formula & space group & system & theory & remark & result \\
\hline
amorphous Sr75W14B11 oxynitride with 77% N & - & - & ML-DFT (r2SCAN) & a learned potential made the glass & zero-frequency dielectric constant 13.4 \\
Cu(111) on MgGa2O4(001) (spinel structure) & - & - & ML-r²SCAN+rVV10 & this method failed a lab check & work of separation 0.85 J/m2 \\
Sr₂Ga₆Ge & Cmcm & neutral vacancy on the Sr sublattice, strontium-rich environment & ML-DFT (r2SCAN) & - & defect formation energy 2.72 eV \\
CaAu & Cmcm & (310) surface & ML-RPBE & - & E_ads(N) from RPBE 0.50 eV \\
Rb₃AlF₆ & C2/m & - & ML-DFT (r2SCAN) & - & electron band mass 0.52 mₑ \\
Tc₃Ti/a-ZrO₂ gate stack, with 2 interfacial O atoms per nm² & - & - & ML-DFT (r2SCAN) & a learned potential made the glass & work of separation with slabs frozen at the interface geometry 3.39 J/m2 \\
Pr₃SbO₇ & Cmcm & - & ML-hybrid DFT (HSE06) & 4f levels left out & estimated E_g 4.57 eV \\
Sr₃Ag₂Sn₂ & Cmme & - & ML-DFT (r2SCAN) & - & K_0 36.9 GPa \\
CsSiTeSe & P4₂/nmc & vacancy on the Te sublattice & ML-hybrid DFT (HSE06) & further charges may be stable & acceptor ionization energy (0/-) 2.14 eV \\
MgAg/AlSb (001) Schottky junction & - & - & ML-r²SCAN with HSE06 band edges & this method failed a lab check & Schottky barrier Φ_n 0.84 eV \\
amorphous Ga–Ge–Sb–Se (30 at.% Ga, 14 at.% Ge, 20 at.% Sb and 36 at.% Se) & - & - & ML-r²SCAN+rVV10 & a learned potential made the glass & formation energy per atom (E_form) -0.27 eV atom⁻¹ \\
Cs₅Ga₇Po₂Se₁₅ & P1̄ & - & ML-hybrid DFT (HSE06) & - & estimated E_g 2.35 eV \\
Y₃Zr₈Sc₄Ga₁₆ & I4/mmm & - & ML-DFT (r2SCAN) & - & K_0 96 GPa \\
Be₄B₆O₁₂S & I4̄3m & calculated at 300 K & ML-DFT (r2SCAN) & - & κ_L (isotopically pure) 61 W/m-K \\
KZn₂ScO₄ & R3̄m & - & ML-DFT (r2SCAN) & - & formation energy -2.33 eV atom⁻¹ \\
Be₂Cd₂₁HgTe₂₄ & P4₃ & - & ML-DFT (r2SCAN) & - & electronic dielectric permittivity ε_el (r2SCAN meta-GGA) 7.72 \\
Ba3(PO4)2 & R-3m & - & ML-DFT (r2SCAN) & - & mean linear CTE at 300 K 15.1 10⁻⁶/K \\
ThFeAl₄ & Pmma & - & ML-DFT (r2SCAN) & - & shear modulus 69 GPa \\
La₂PtGa₃ & Pmm2 & (001) facet & ML-DFT (r2SCAN) & - & vacuum work function 2.46 eV \\
Ba₃Ga₂O₇ & I4/mmm & - & ML-hybrid DFT (HSE06) & - & estimated E_g 0.00 eV \\
Bi₂TeS₂ & R3̄m & neutral vacancy on the Te sublattice, tellurium-rich environment & ML-r²SCAN+rVV10 & - & defect formation energy 2.01 eV \\
CdBeSe2 & I-42d & F on Se's site & ML-hybrid DFT (HSE06) & further charges may be stable & acceptor ionization energy (0/-) 1.92 eV \\
Y & Im-3m & dilute Al solute & ML-DFT (r2SCAN) & - & heat of solution ΔH_sol from the pure element -0.66 eV \\
Li₅Sr₃Cd₂ & P4/mbm & (310) facet & ML-DFT (r2SCAN) & - & vacuum work function 2.78 eV \\